Estimates for ideal, clean interfaces

Calculations on a TaB2 (10-11) (P6/mmm)/SnSb2Te4 (0001) (R-3m) junction with ML-predicted r²SCAN+rVV10 (remark: this method failed a lab check: work of separation) yield a work of separation of 0.76 J/m².